{"formula": "ZrIr2Al8", "sg": "Immm", "xc": "ML-r2SCAN meta-GGA", "Ranganathan–Ostoja-Starzewski anisotropy index": 0.32}
{"formula": "rhombohedral Ni4FeO8", "sg": "R-3m", "xc": "ML-r²SCAN+U", "Ranganathan–Ostoja-Starzewski anisotropy index": 0.82}
{"formula": "Pt13Ag3", "sg": "R-3m", "xc": "ML-r2SCAN meta-GGA", "Ranganathan–Ostoja-Starzewski anisotropy index": 0.52}
{"formula": "SrHPO4", "sg": "P1", "xc": "ML-r2SCAN meta-GGA", "Ranganathan–Ostoja-Starzewski anisotropy index": 0.53}
{"formula": "trigonal Pd2MgBeSi2", "sg": "P-3m1", "xc": "ML-r2SCAN meta-GGA", "Ranganathan–Ostoja-Starzewski anisotropy index": 2.56}
{"formula": "triclinic C7H6Br2N2S", "sg": "P-1", "xc": "ML-r²SCAN+rVV10", "Ranganathan–Ostoja-Starzewski anisotropy index": 3.8}
{"formula": "orthorhombic SnRuBa", "sg": "Pnma", "xc": "ML-r2SCAN meta-GGA", "Ranganathan–Ostoja-Starzewski anisotropy index": 1.08}
{"formula": "trigonal Au2V4BN", "sg": "P-3m1", "xc": "ML-r2SCAN meta-GGA", "Ranganathan–Ostoja-Starzewski anisotropy index": 0.279}
{"formula": "tetragonal Au3W4Ni", "sg": "I4/mmm", "xc": "ML-r2SCAN meta-GGA", "Ranganathan–Ostoja-Starzewski anisotropy index": 1.18}
{"formula": "TiPt5Si", "sg": "P4/mmm", "xc": "ML-r2SCAN meta-GGA", "Ranganathan–Ostoja-Starzewski anisotropy index": 0.277}
{"formula": "orthorhombic AlVTa", "sg": "Imma", "xc": "ML-r2SCAN meta-GGA", "Ranganathan–Ostoja-Starzewski anisotropy index": 0.134}
{"formula": "monoclinic ZnAu2Ag2", "sg": "C2/m", "xc": "ML-r2SCAN meta-GGA", "Ranganathan–Ostoja-Starzewski anisotropy index": 2.52}
{"formula": "tetragonal NiZrSc4", "sg": "P4/mmm", "xc": "ML-r2SCAN meta-GGA", "Ranganathan–Ostoja-Starzewski anisotropy index": 0.71}
{"formula": "cubic PtTi3N", "sg": "Pm-3m", "xc": "ML-r2SCAN meta-GGA", "Ranganathan–Ostoja-Starzewski anisotropy index": 0.109}
{"formula": "hexagonal Tm3LaP6S27", "sg": "P63mc", "xc": "ML-r2SCAN meta-GGA", "Ranganathan–Ostoja-Starzewski anisotropy index": 0.44}
{"formula": "triclinic RaMn4Cu6SiPd9", "sg": "P-1", "xc": "ML-r2SCAN meta-GGA", "Ranganathan–Ostoja-Starzewski anisotropy index": 0.90}